All values below are estimates from a machine-learned model of what the named method would give, not calculations or measurements. Some random noise has been added.

Using ML-estimated HSE06, we find that the interstitial binding energy (relative to the existing neutral cluster and a distant neutral interstitial, positive if bound) for Cu at an interstitial site held at the vacancy-dopant cluster N3V in diamond cubic Si (Fd-3m) is 2.24 eV.
The binding energy for neutral pair from neutral constituents (isolated defects minus complex) for an arsenic atom occupying a silicon lattice site neighboring an oxygen atom occupying a germanium lattice site (AsSi–OGe) in zinc-blende SiGe (chemically ordered alloy), according to ML-estimated HSE06, is about 1.3 eV.
System: the Mnᵢ–Hf_Ge complex in Ge; functional: ML-estimated HSE06; E_bind (positive means attraction) for neutral pair from neutral constituents: 1.56 eV.
Method: ML-estimated HSE06; property: association energy for neutral pair from neutral constituents (isolated defects minus complex); structure: a complex of a manganese substitutional and a titanium interstitial (Mn_Si–Ti_i) in Si; value: 2.6 eV.
